Machine-learning estimates, not calculations

{"compound": "HfO2", "space_group": "P21/c", "system": "Co migration by the interstitial mechanism, monoclinic, charge +3", "method": "ML-predicted DFT-r2SCAN", "migration barrier [eV]": 3.76}